Surrogate-model predictions

crystal, space group, system, functional, remark, result
rutile GeO2, -, F on O's site next to interstitial Mn, surrogate HSE06, -, binding energy for E_F pinned at the conduction band's bottom 0.33 eV
alpha-quartz SiO2, -, nearest-neighbour configuration of one Fe atom in place of a host Si atom and Te substituting for O, ML-estimated HSE06, -, binding energy (positive if they attract) (Fermi level at mid-gap) 0.69 eV
4H-SiC, P63mc, single As atom replacing Si next to one Cr atom in an interstitial position, estimated HSE06, -, binding energy (positive if they attract) (As_Si(+1) + Cr_i(+1) → As_Si–Cr_i(+2)) -0.43 eV
m-HfO2, -, Nb on Hf's site next to Nb on Hf's site, ML-estimated HSE06, -, binding energy (positive if they attract) (Nb_Hf(-1) + Nb_Hf(0) → Nb_Hf–Nb_Hf(-1)) 0.2 eV
rhombohedral perovskite LaAlO3, -, La substituting for Al paired with an extra Na atom between lattice sites at nearest-neighbour distance, ML-estimated HSE06, shallow levels aren't counted, transition level above valence band (+3/+2) 0.22 eV
orthorhombic Si2N2O, -, P atom occupying a Si site next to Se on the N site, ML-estimated HSE06, shallow levels aren't counted, +2/0 level relative to the VBM 3.09 eV
diamond cubic Si, -, Te_Si substitution beside fluorine on the silicon site, ML-estimated HSE06, -, pair binding energy (F_Si(-1) + Te_Si(0) → F_Si–Te_Si(-1)) 2.57 eV
α-GaN, -, first-neighbour pair formed by one Te atom in place of a host N atom and Sb substituting for Ga, estimated HSE06, -, binding energy with the Fermi level at the conduction band's bottom -0.67 eV
wurtzite BeO, -, P_Be-V_Be pair, ML-estimated HSE06, -, E_B (neutral) 8.57 eV
In2O3, -, "diffusing Ti interstitials in charge state +3, bixbyite", surrogate r2SCAN, -, kinetic barrier to long-range diffusion 1.42 eV
zinc-blende ZnS, F-43m, Cl on S's site next to Mg on Zn's site, estimated HSE06, -, Fermi-level-dependent binding energy at mid-gap 0.2 eV
anatase TiO2, -, B_Ti substitution next to a magnesium atom occupying a titanium site, ML-predicted HSE06, shallow levels aren't counted, depth of the +1/0 level below the CBM 2.78 eV
zinc-blende GaAs, F-43m, Cl_As substitution next to molybdenum substituting for gallium, ML-estimated HSE06, -, binding energy associated with Cl_As(+1) + Mo_Ga(0) → Cl_As–Mo_Ga(+1) 1.19 eV
cubic CdTe, -, substitutional C on the Cd site directly beside the Na-on-Cd substitution, estimated HSE06, -, E_B (neutral) 1.21 eV
AlN, P63mc, "Hf migration by the interstitial mechanism, wurtzite, charge +4", ML-predicted r2SCAN, -, long-range migration barrier 1.86 eV
monoclinic ZrO2, -, substitutional Ca on the Zr site adjacent to interstitial Co, estimated HSE06, -, binding energy (positive if they attract) (Ca_Zr(-2) + Co_i(+3) → Ca_Zr–Co_i(+1)) 1.84 eV